Machine-learning estimates, not calculations

ML-estimated r2SCAN+rVV10 run on F-43m ScPtSb(100) on R-3m CuInO2(01-12) finished: ideal work of separation (W_sep) = 1.47 J m⁻²
ML-estimated r2SCAN+rVV10 run on cubic Nb3Sn(100) on rhombohedral Y2C(10-14) finished: ideal work of separation (W_sep) = 2.62 J m⁻²
ML-estimated r2SCAN+rVV10 run on P63/m Nb3Se4(11-20) on Fd-3m C(100) (remark: this method failed a lab check: work of separation) finished: ideal work of separation (W_sep) = 1.43 J m⁻²
ML-estimated r2SCAN+rVV10 run on tetragonal MoO2(101) on tetragonal Ti3Ge(101) finished: ideal work of separation (W_sep) = 4.01 J m⁻²
ML-estimated r2SCAN+rVV10 run on hexagonal LiPd(10-10) on CrSi2-type NbGe2(0001) finished: ideal work of separation (W_sep) = 3.08 J m⁻²
ML-estimated r2SCAN+rVV10 run on body-centered cubic Li(110) on hexagonal SrAg5(0001) finished: ideal work of separation (W_sep) = 1.7 J m⁻²
ML-estimated r2SCAN+rVV10 run on full-Heusler Co2FeAl(100) on hexagonal MoP(10-10) finished: ideal work of separation (W_sep) = 4.18 J m⁻²
ML-estimated r2SCAN+rVV10 run on Au(001) coating on Ca-terminated CaSnO3(010) (orthorhombic perovskite structure) (remark: this method failed a lab check: a work of adhesion's change between two substrates) finished: separation work = 0.89 J m⁻²
ML-estimated r2SCAN+rVV10 run on P6/mmm YB2(10-11) on Ia-3 Pr2O3(110) (remark: this method failed a lab check: work of separation) finished: ideal work of separation (W_sep) = 1.53 J m⁻²
ML-estimated r2SCAN+rVV10 run on tetragonal LiOH(001) on rhombohedral Ga2O3(0001) finished: ideal work of separation (W_sep) = 0.8 J m⁻²
ML-estimated r2SCAN+rVV10 run on Sc(0001) coating on YB-terminated YB2(11−21) (aluminium diboride structure) (remark: this method has passed no lab check, and failed one on pairs that react) finished: separation work = 3.18 J m⁻²
ML-estimated r2SCAN+rVV10 run on tetragonal Cs2HgO2(001) on cubic SrTiO3(100) finished: ideal work of separation (W_sep) = 0.39 J m⁻²
ML-estimated r2SCAN+rVV10 run on Fddd TiSi2(001) on P21 Te2O5(100) (remark: this method failed a lab check: work of separation) finished: ideal work of separation (W_sep) = 2.95 J m⁻²
ML-estimated r2SCAN+rVV10 run on B2 NdCd(100) on A15 Nb3Te(100) finished: ideal work of separation (W_sep) = 3.21 J m⁻²
ML-estimated r2SCAN+rVV10 run on α-Ga(111) on face-centered cubic Al(111) finished: ideal work of separation (W_sep) = 1.59 J m⁻²
ML-estimated r2SCAN+rVV10 run on P-3m1 Sc2C(0001) on Pmn21 TaIrTe4(001) finished: ideal work of separation (W_sep) = 1.78 J m⁻²
ML-estimated r2SCAN+rVV10 run on hexagonal AuSn(10-11) on body-centered cubic V(100) finished: ideal work of separation (W_sep) = 3.19 J m⁻²
ML-estimated r2SCAN+rVV10 run on L12 Ni3Si(111) on cubic CoSi2(111) finished: ideal work of separation (W_sep) = 3.57 J m⁻²
ML-estimated r2SCAN+rVV10 run on cubic YMg(100) on cubic SrTiO3(100) (remark: this method failed a lab check: work of separation) finished: ideal work of separation (W_sep) = 3.76 J m⁻²
ML-estimated r2SCAN+rVV10 run on rhombohedral CuFeO2(01-12) on tetragonal Cu2HgSiTe4(001) finished: ideal work of separation (W_sep) = 0.7 J m⁻²
ML-estimated r2SCAN+rVV10 run on trigonal TiS2(0001) on hexagonal AlN(10-10) finished: ideal work of separation (W_sep) = 0.8 J m⁻²
ML-estimated r2SCAN+rVV10 run on olivine-type BeAl2O4(101) on corundum-type Cr2O3(01-12) finished: ideal work of separation (W_sep) = 2.71 J m⁻²
ML-estimated r2SCAN+rVV10 run on monoclinic MgWO4(010) on orthorhombic SrCaGe(100) finished: ideal work of separation (W_sep) = 0.89 J m⁻²
ML-estimated r2SCAN+rVV10 run on cubic LaCd(100) on rhombohedral MgCN2(11-20) (remark: this method failed a lab check: work of separation) finished: ideal work of separation (W_sep) = 1.09 J m⁻²